Sr2GaNbO6 (#87), V_Nb (q = 0) defect, niobium chemical potential at its upper limit by ML-DFT (r2SCAN) -> energy of formation 15.7 eV
MgMnNi4 (#216), (210) slab by ML-DFT (r2SCAN) -> surface formation energy 2.1 J m-2
monolayer ZrNCl on Cd(0001) by ML-r2SCAN+rVV10 -> unrelaxed separation energy per unit area 0.4 J m-2
amorphous C27H35Co38 at 2.568 g/cm³ by ML-r2SCAN+rVV10 (remark: a learned potential made the glass) -> ΔE_f 0.4 eV/atom
Sc8UN6 (R-3) by ML-DFT (r2SCAN) -> bulk resistivity at room temperature 35 μΩ cm
(MgO)0.592(In2O3)0.289(B2O3)0.12 glass by ML-r2SCAN+rVV10 (remark: a learned potential made the glass) -> ΔE_f -2.3 eV/atom
Al0.3125Ga0.6875P0.8125Sb0.1875–InAs0.25P0.75 heterointerface, strained to GaAs (001) by ML-HSE06 + SOC (remark: this method failed a lab check) -> barrier height for electrons going from Al0.3125Ga0.6875P0.8125Sb0.1875 to InAs0.25P0.75 -0.4 eV
AlN(10-10) contacted by Hf3Si2 by ML-DFT (r2SCAN) -> γ_int 2.1 J m-2
Sr2ZnGeN10 (P-1), N vacancy by ML-hybrid DFT (HSE06) (remark: further charges may be stable) -> (0/+) defect level above the top of the valence band 2.3 eV
ZrO2 with a crystalline Ta3Al overlayer by ML-DFT (r2SCAN) (remark: a learned potential made the glass; this method failed a lab check) -> EWF 3.7 eV
Mg10AlCr7Se8S12 (#148) by ML-DFT (r2SCAN) -> enthalpy of formation -1.2 eV/atom
BaBeSnSe4 (#43) by ML-DFT (r2SCAN) -> bulk elastic modulus 32 GPa